Predictions of a model fitted to DFT for known or invented materials.

ML-r2SCAN run on GeO₅Sr₂Zn (space group C2/c), at 300 kelvin finished: lattice thermal conductivity = 2.02 W/(m·K)
ML-r2SCAN run on CaO₃Sr₂ (space group Fddd), at 300 kelvin finished: lattice thermal conductivity = 6.2 W/(m·K)
ML-r2SCAN run on LaO2 (space group Immm), at 300 K finished: lattice thermal conductivity = 8.5 W/(m·K)
ML-r2SCAN run on Sr2ZnCu4Ag2O12 (space group P21), at 300 K finished: lattice thermal conductivity = 2.26 W/(m·K)
ML-r2SCAN+rVV10 run on Be₂Cd₆S₅Te₃ (space group R3m), at 300 kelvin finished: lattice thermal conductivity = 3.59 W/(m·K)
ML-r2SCAN+rVV10 run on ScTe₆Y₃ (space group P2₁/m), at 300 kelvin finished: lattice thermal conductivity = 1.75 W/(m·K)
ML-r2SCAN+rVV10 run on FRhS (space group R3m), at 300 kelvin finished: lattice thermal conductivity = 32.7 W/(m·K)
ML-r2SCAN+rVV10 run on Ba₃SSe₂ (space group P-3m1), at 300 kelvin finished: lattice thermal conductivity = 5.5 W/(m·K)